These calculated values have been blurred a little, so none is exact

HfZrO4 in Pc, vacancy of O next to a vacancy of O, an ordered alloy
functional: approximate HSE06
binding energy Eb for V_O^{0} + V_O^{0} → (V_O-V_O)^{0} (positive = bound): -0.07 eV

monoclinic ZrO2 in P21/c, N on O's site next to Nb on Zr's site
functional: approximate HSE06
charge-state transition level (+3/0) under the CBM: 3.4 eV